Estimates from a network trained on simulations.

When Ga5Ge4As17Se74 glass (at.%) is calculated with ML-r2SCAN+D3 (remark: a learned potential made the glass), the predicted band gap E_g excluding band-tail states is 1.56 eV.
We ran ML-HSE06 on amorphous As62Y38 oxynitride with 11% N (remark: a learned potential made the glass) and found that its predicted E_gap (incl. tail states) is 4.13 eV.
When (Y2O3)0.348(SiO2)0.485(Al2O3)0.091(Ta2O5)0.076 glass is calculated with ML-HSE06 (remark: a learned potential made the glass), the predicted E_gap (incl. tail states) is 5.40 eV.
When amorphous As10Ge11Te79 is calculated with ML-HSE06 (remark: a learned potential made the glass), the predicted band gap E_g excluding band-tail states is 1.24 eV.
We ran ML-r2SCAN+D3 on Ge48Si11As6Se35 glass (at.%) (remark: a learned potential made the glass) and found that its predicted band gap E_g excluding band-tail states is 1.33 eV.
We ran ML-HSE06 on (Al2O3)0.77(SiO2)0.159(MgO)0.071 glass (remark: a learned potential made the glass) and found that its predicted E_gap (incl. tail states) is 5.24 eV.
We ran ML-r2SCAN+D3 on Ge23Te54Se23 glass (at.%) (remark: a learned potential made the glass) and found that its predicted band gap E_g excluding band-tail states is 1.10 eV.
We ran ML-r2SCAN on (SiO2)0.484(MgO)0.418(Al2O3)0.099 glass (remark: a learned potential made the glass) and found that its predicted E_gap (incl. tail states) is 4.25 eV.
We ran ML-HSE06 on Ge10As9Sb15Se66 glass (at.%) (remark: a learned potential made the glass) and found that its predicted band gap E_g excluding band-tail states is 2.11 eV.
We ran ML-HSE06 on amorphous Ge94Ti6 oxide (remark: a learned potential made the glass) and found that its predicted E_gap (incl. tail states) is 4.87 eV.
When amorphous S78Sc22 oxide is calculated with ML-r2SCAN (remark: a learned potential made the glass), the predicted E_gap (incl. tail states) is 4.08 eV.
When As28Se43S29 glass (at.%) is calculated with ML-HSE06 (remark: a learned potential made the glass), the predicted band gap E_g excluding band-tail states is 2.40 eV.
When amorphous Ge36Si9S55 is calculated with ML-r2SCAN+D3 (remark: a learned potential made the glass), the predicted band gap E_g excluding band-tail states is 1.99 eV.
When amorphous Sb86Sr14 oxynitride with 22% N is calculated with ML-r2SCAN (remark: a learned potential made the glass), the predicted E_gap (incl. tail states) is 2.17 eV.
We ran ML-r2SCAN on (Y2O3)0.667(MgO)0.267(SiO2)0.067 glass (remark: a learned potential made the glass) and found that its predicted E_gap (incl. tail states) is 3.93 eV.
When Ge24As12Se64 glass (at.%) is calculated with ML-HSE06 (remark: a learned potential made the glass), the predicted band gap E_g excluding band-tail states is 2.25 eV.
When Si25As18Se22S35 glass (at.%) is calculated with ML-r2SCAN+D3 (remark: a learned potential made the glass), the predicted band gap E_g excluding band-tail states is 2.32 eV.
When Al6Ge20Te23Se51 glass (at.%) is calculated with ML-HSE06 (remark: a learned potential made the glass), the predicted band gap E_g excluding band-tail states is 1.88 eV.
We ran ML-r2SCAN+D3 on As24S76 glass (at.%) (remark: a learned potential made the glass) and found that its predicted band gap E_g excluding band-tail states is 2.19 eV.
When (Sc2O3)0.391(Al2O3)0.348(SiO2)0.261 glass is calculated with ML-r2SCAN (remark: a learned potential made the glass), the predicted E_gap (incl. tail states) is 4.20 eV.
When Si20As19Te29Se32 glass (at.%) is calculated with ML-r2SCAN+D3 (remark: a learned potential made the glass), the predicted band gap E_g excluding band-tail states is 1.55 eV.
We ran ML-HSE06 on amorphous S52Sr43Al5 oxide (remark: a learned potential made the glass) and found that its predicted E_gap (incl. tail states) is 5.35 eV.
We ran ML-r2SCAN on (SiO2)0.59(SrO)0.41 glass (remark: a learned potential made the glass) and found that its predicted E_gap (incl. tail states) is 4.29 eV.
We ran ML-r2SCAN on amorphous Ta53La28Ti19 oxide (remark: a learned potential made the glass) and found that its predicted E_gap (incl. tail states) is 3.50 eV.
We ran ML-r2SCAN+D3 on Ge18Te77Se5 glass (at.%) (remark: a learned potential made the glass) and found that its predicted band gap E_g excluding band-tail states is 0.97 eV.
When La0.49Si0.26Sc0.25O0.97N0.44 glass is calculated with ML-HSE06 (remark: a learned potential made the glass), the predicted E_gap (incl. tail states) is 3.77 eV.
When (GeO2)0.964(Ta2O5)0.036 glass is calculated with ML-r2SCAN (remark: a learned potential made the glass), the predicted E_gap (incl. tail states) is 3.86 eV.
We ran ML-r2SCAN on amorphous Sr54Ti39Si7 oxide (remark: a learned potential made the glass) and found that its predicted E_gap (incl. tail states) is 3.57 eV.
We ran ML-r2SCAN on amorphous Si74Sr26 oxide (remark: a learned potential made the glass) and found that its predicted E_gap (incl. tail states) is 4.32 eV.
When Ga46Sn14Ge23S17 glass (at.%) is calculated with ML-HSE06 (remark: a learned potential made the glass), the predicted band gap E_g excluding band-tail states is 1.69 eV.
We ran ML-r2SCAN+D3 on amorphous Sb22Te78 (remark: a learned potential made the glass) and found that its predicted band gap E_g excluding band-tail states is 0.85 eV.
We ran ML-HSE06 on (Li2O)0.64(La2O3)0.36 glass (remark: a learned potential made the glass) and found that its predicted E_gap (incl. tail states) is 4.48 eV.